# ML estimates

## orthorhombic BBe₂GaO₅ (Pbam)
ML-DFT (r2SCAN) results
electron effective mass: 0.51 m_e

## AlGeP (P3m1), S on P's site, in the growth that favours it most
ML-r²SCAN with HSE06 band edges results
remark: further charges may be stable
formation energy with Fermi level in mid gap: 0.67 eV

## tetragonal AgAlCd₂Te₄ (I4̄2m), silicon-on-aluminum substitution
ML-DD-RSH-CAM results
remark: further charges may be stable
transition level above valence band (+1/0): 1.84 eV

## orthorhombic ordered CaSe₀.₇₅S₀.₂₅ (Pmn2₁), sulfur vacancy
ML-DD-RSH-CAM results
remark: further charges may be stable
transition level above valence band (0/-1): 4.38 eV